{"compound": "InK3Se4", "space_group": "I-42m", "method": "ML-r²SCAN+rVV10", "Young's modulus [GPa]": 27.5}
{"compound": "O6ScTi2V(11-20) surface", "space_group": "R3", "method": "ML-DFT (r2SCAN)", "filled surface states above valence top [eV]": 0.216}